Machine-learning estimates, not calculations

Compound & Symmetry & Case & Method & Remark & (3+/2+) thermodynamic transition level above the valence band edge [eV] \\
\hline
indium gallium zinc oxide & P2/m & Sn-Mn pair (Sn$_{\mathrm{Ga}}$–Mn$_{\mathrm{i}}$), an ordered alloy & ML-DFT-HSE06 & shallow levels aren't counted & 1.65 \\